Surrogate-model predictions (not first-principles results):

| formula | symmetry | theory | max. piezo charge constant d (shear mode) [pC/N] |
|---|---|---|---|
| HfZrPd2Sb2 | I-42d | ML-r2SCAN | 2.12 |
| AlFe3H3O13P4Tl3 | R3m | ML-r2SCAN+rVV10 and r2SCAN | 10.2 |
| SrBi5O7F3 | Pm | ML-r2SCAN | 44 |
| germanium selenide (GeSe) | P6_3mc | ML-r2SCAN | 34 |
| MgAgRhF6 | P42nm | ML-r2SCAN | 2.17 |
| Li2O4SnZn | Pmn2_1 | ML-r2SCAN | 17.1 |
| BeCaGe2P4 | I-4 | ML-r2SCAN | 19.5 |
| Ca2MgBiSb | Cmc21 | ML-r2SCAN+rVV10 and r2SCAN | 40 |
| GeK2O4Zn | Pmn2_1 | ML-r2SCAN | 25.3 |
| CsSiON | Pca21 | ML-r2SCAN | 1.68 |
| Ba2CuInSe4 | I-42m | ML-r2SCAN+rVV10 and r2SCAN | 17.9 |
| BaOSb2Sr3 | Ima2 | ML-r2SCAN+rVV10 and r2SCAN | 23.9 |
| Pt3S9Tc | Cc | ML-r2SCAN+U and HSE06 | 5.2 |
| NaCaP2S4N3 | Cc | ML-r2SCAN | 19.6 |
| Ca3Cl6ORa | P2_12_12_1 | ML-r2SCAN | 5.2 |
| Co2Cu8O21P4 | C2 | ML-r2SCAN+U and HSE06 | 6.3 |
| Ag2CdS3SeSi | Cm | ML-r2SCAN+rVV10 and r2SCAN | 17.8 |
| Li2Rb2Te4Zr | C222 | ML-r2SCAN+rVV10 and r2SCAN | 7.5 |
| In2O11Ra3Zn5 | F-43m | ML-r2SCAN | 7.4 |
| H5InSi4Sr | P3m1 | ML-r2SCAN | 7.4 |
| AlSbTeZn | R3m | ML-r2SCAN+rVV10 and r2SCAN | 1.60 |
| Cu3Sb4Tb3 | I-43d | ML-r2SCAN | 11.7 |
| BaS8Se7 | F-43m | ML-r2SCAN | 18.5 |
| FeO6SiTa | P3 | ML-r2SCAN+U and HSE06 | 9.6 |
| Cu2F8Zr | I222 | ML-r2SCAN and HSE06 | 2.78 |
| Ca2BeSb2 | Cmc21 | ML-r2SCAN+rVV10 and r2SCAN | 48 |
| LaLiO6Ti2 | Pmc2_1 | ML-r2SCAN | 70 |
| Al2O7Si2 | P4_32_12 | ML-r2SCAN | 0.65 |
| Mg2O6SbV | P1 | ML-r2SCAN+U and HSE06 | 5.1 |
| Ba4OCl6 | P212121 | ML-r2SCAN | 8.9 |
| CCaClKO3 | P-6m2 | ML-r2SCAN | 7.8 |
| GeNa2Zn | F-43m | ML-r2SCAN | 13.4 |